According to ML-r2SCAN+rVV10, a-ZrNbOxNy (Zr:Nb = 80:20, O:N = 95:5) (remark: a learned potential made the glass) has a density of 5.39 g/cm3.
At the ML-DFT-r2SCAN level, Fe₀.₇Ni₀.₁₉B₀.₁₁ amorphous alloy (remark: a learned potential made the glass) shows a density of 7.71 g/cm3.
According to ML-r2SCAN+rVV10, amorphous Ga70Al18Sn12 oxide (remark: a learned potential made the glass) has a density of 5.16 g/cm3.
At the ML-DFT-r2SCAN level, Co₀.₇₃B₀.₁₇P₀.₁ amorphous alloy (remark: a learned potential made the glass) shows a density of 8.04 g/cm3.